# Machine-learning estimates for real and hypothetical materials (not simulated directly)

| formula | symmetry | method | result |
|---|---|---|---|
| (100) tetragonal Mg3CoIn2 surface | P4/mmm | ML-DFT-r2SCAN | tensile surface stress averaged over directions 0.9 N/m |
| monoclinic CsKSr2CrAg2O7 | P21/m | ML-DFT-r2SCAN | vibrational free energy (1000 K) -326 meV/atom |
| monoclinic SnZnCoF6 | C2/c | ML-r²SCAN+U and HSE06 | electronic polarisability 11 Å³ per formula unit |
| orthorhombic Sr3Ru2Au9 | Immm | ML-DFT-r2SCAN | states at the Fermi level 0.38 per eV per atom |